None of the values below was calculated or measured; each is a machine-learned estimate of what the named method would yield. Some random noise has been added.

When interstitial Nb next to interstitial Sc in hexagonal La2O3 (P-3m1) is treated with estimated DFT-HSE06, the pair binding energy for neutral defects (positive = bound) is about -0.5 eV.
Estimated DFT-r2SCAN puts the interfacial segregation energy for substitutional N on the Ge site at the Ge(110) face beneath a layer of Be (hcp) (remark: an idealized interface) at -2.8 eV.
This section concerns the La_Sr–Sn_Sr center in tetragonal strontium titanate, whose binding energy (> 0 is attractive) for neutral pair from neutral constituents in estimated DFT-HSE06 is 0.6 eV.
Result for S on the Si sublattice at the interface of Si(001) with an overlayer of a-SiO1.22N0.52 (remark: an idealized interface; a learned potential made the glass), estimated DFT-r2SCAN level, bulk-to-interface segregation energy: -1.80 eV.
For a complex of palladium in an interstitial position and sodium in an interstitial position in monoclinic zirconium dioxide (P2_1/c, monoclinic), the estimated DFT-HSE06 association energy (positive means attraction) for neutral defects is 0.7 eV.
This section concerns the (Va_{Y} + Se_{O}) complex in C-type yttrium oxide, whose binding energy (> 0 is attractive) for neutral pair from neutral constituents in estimated DFT-HSE06 is 3.3 eV.
For an extra Mo atom between lattice sites bound to the vacancy-centred P3V cluster in Ge (remark: all defects neutral), we find the estimated DFT-HSE06 incremental interstitial binding energy to be about 3.38 eV.
Going by estimated DFT-r2SCAN, the solute segregation energy (energy with the dopant at its preferred interface site less that with it in the semiconductor) for Zn occupying one Si site sitting between the Rh2Si (Co2Si type) film and the Si(111) surface (remark: an idealized interface) should be about -2.1 eV.
The estimated DFT-HSE06 prediction for the neutral-interstitial binding energy of an interstitial O atom trapped by the vacancy-centred PV cluster in diamond-cubic Ge (Fd-3m) is 1.7 eV.
The entry for the complex formed by hydrogen incorporated on the oxygen sublattice and arsenic incorporated on the oxygen sublattice in α-SnO (P4/nmm, No. 129) records the estimated DFT-HSE06 binding energy for neutral pair from neutral constituents (isolated defects minus complex) as about 0.48 eV.
Estimated DFT-r2SCAN puts the work of separation (relaxed, with the impurity staying on whichever surface gives the lower energy) for SrF2(110) covered first with C at 2.8 atoms per nm² and then with Pt(111) (remark: not checked against measurements) at 0.3 J m-2.
With the estimated DFT-HSE06 functional, the binding energy (neutral pair relative to its separate neutral parts, positive if bound) for a defect pair in monolayer WS2 with one F atom in place of a host S atom next to F substituting for S works out to 1.3 eV.
Method: estimated DFT-r2SCAN; property: bulk-to-interface segregation energy; structure: Cr at an interstitial site at the interface between Al and SiGe(110) (remark: an idealized interface); value: -2.7 eV.
For the Ag(001)/PtCoO2(01-12) interface after the addition of Ti at a dose of 1.2e15 cm^-2 (remark: not checked against measurements), we find the estimated DFT-r2SCAN film-substrate work of separation (including relaxation, with the impurity remaining on the surface where it is more stable) to be about 2.4 J m-2.
